Estimates, from a fitted model

Columns: ML-estimated Debye temperature [K]; ML-estimated mean atomic volume [Å³ per atom]; ML-estimated volume modulus [gigapascals]; ML-estimated Vickers hardness [HV]
Ca3Ru4Sn12 = 242 22.4 85 366
Ti4Fe2C = 494 13.31 176 966
RbEr2Si17 = 453 19.38 86 707
LiCaP = 495 19.46 51 456
Zn2Pd3Si = 302 14.15 160 596
ZrSiNi2 = 403 13.65 167 851
NiSnIr (P-62m) = 270 14.99 196 595
RuPb2O4 = 239 15.15 71 347
AlP0.8Sb0.2 (F-43m) = 445 22.0 83 654
NdAl2B2 = 539 14.56 116 952
IrS = 279 15.41 191 830
C4FeNa2O12Te = 381 12.09 51 284
Y4MnSb = 250 27.0 61 361
SCl4 = 151 28.2 7.4 49.9
LaSn0.35Pb2.65 = 144 29.6 48.2 97
EuAl3 = 345 21.1 60 296
Rh0.82Ru0.18 = 483 13.69 271 133
Sc2.66Rh4.98Ru0.02B2 = 432 13.43 213 1149
Ta2As = 305 16.88 200 783
Sc5Pt2 (P63/mmc) = 234 20.8 93 421
Sm2Al9Ru5 (I4/mmm) = 397 16.22 139 832
Fe0.8I0.2 = 258 16.00 76 304
Zr3Sb = 213 22.4 102 546
NaC8 = 604 10.57 99 1405
PrBe13 (Fm-3c) = 889 9.97 113 1359
Fe1.2Mn0.6Ir0.96Ag0.24Ca = 259 17.55 107 508
Sr3NiPtS6 (R-3c) = 268 22.1 60 327
GdAgSn = 254 23.9 69 271
KIr2As2 = 206 21.1 56 495
Fe0.8Ir0.2 = 362 12.67 173 420
YRe2SiN = 343 15.10 210 1271
GdP2Rh3 = 336 15.22 167 746